Rough figures, taken from calculations and perturbed at random.

Result for In on Hf's site next to a vacancy of O in monoclinic HfO2 (P21/c), approximate PBE0 level, transition level above valence band (+2/+1): about 0.33 eV.
The approximate HSE06 hybrid DFT result for the transition level above valence band (+1/0) of a substitutional zinc impurity at the aluminum site in AlN is about 0.0 eV.
For the transition level above valence band (+1/-1) of a substitutional magnesium impurity at the hafnium site adjacent to a substitutional fluorine impurity at the oxygen site in baddeleyite-type HfO2 (remark: the host may rearrange around F_O–Mg_Hf(+1)), approximate PBE0 yields about 1.29 eV.
The approximate HSE06 hybrid DFT result for the transition level above valence band (0/-1) of a substitutional chlorine impurity at the carbon site adjacent to a substitutional arsenic impurity at the silicon site in 4H-SiC is 3.3 eV.
Within approximate r2SCAN meta-GGA, the transition level above valence band (-2/-3) for an oxygen vacancy defect adjacent to a substitutional lanthanum impurity at the hafnium site in ordered Hf0.5Zr0.5O2 (#7, chemically ordered alloy) comes to about 4.7 eV.
Entry for a substitutional magnesium impurity at the hafnium site adjacent to a substitutional gallium impurity at the hafnium site in ordered Hf0.5Zr0.5O2 (#7, chemically ordered alloy) (remark: the host may rearrange around Ga_Hf–Mg_Hf(+2); the host may rearrange around Ga_Hf–Mg_Hf(+1)): approximate HSE06 hybrid DFT transition level above valence band (+2/+1) = about 0.5 eV.
The transition level above valence band (+1/0) obtained with approximate r2SCAN meta-GGA for substitutional tin adjacent to substitutional nitrogen in Si is about 0.1 eV.
The predicted transition level above valence band (-1/-2) for a substitutional zinc impurity at the aluminum site adjacent to a substitutional titanium impurity at the aluminum site in AlN (remark: at or just beyond a band edge in HSE06), using approximate PBE0, is about 5.79 eV.
Using approximate r2SCAN meta-GGA, we find that the transition level above valence band (0/-1) for substitutional zinc adjacent to substitutional indium in Si is about 0.33 eV.
If you need the transition level above valence band (-1/-2) for a nitrogen vacancy defect adjacent to a boron-on-nitrogen antisite in hexagonal BN (remark: B_N–v_N(-1) has rearranged away from the named sites; B_N–v_N(-2) has rearranged away from the named sites), approximate PBE0 gives about 5.5 eV.
Next is a silicon vacancy defect adjacent to a substitutional nitrogen impurity at the carbon site in 4H-SiC (#186) (remark: N_C–v_Si can rearrange into a lower defect), where approximate r2SCAN meta-GGA puts the transition level above valence band (0/-1) at about 0.91 eV.
In this work, the transition level above valence band (-2/-4) for a substitutional magnesium impurity at the hafnium site adjacent to a substitutional calcium impurity at the hafnium site in monoclinic HfO2 (remark: the host may rearrange around Ca_Hf–Mg_Hf(-2); Ca_Hf–Mg_Hf(-4) may not be converged) at the approximate r2SCAN meta-GGA level is 1.05 eV.
Applied to a strontium vacancy defect adjacent to a substitutional fluorine impurity at the oxygen site in tetragonal SrTiO3 (remark: sensitive to the host's soft mode; the perfect host can distort, which the reference lacks; the host may rearrange around F_O–v_Sr(+2); a lower state of F_O–v_Sr(+2) may be missing), approximate HSE06 hybrid DFT gives the transition level above valence band (+2/-1) as about 0.72 eV.
According to approximate PBE0, the transition level above valence band (+3/+1) for a substitutional sulfur impurity at the oxygen site adjacent to a substitutional beryllium impurity at the gallium site in monoclinic Ga2O3 equals about 2.39 eV.
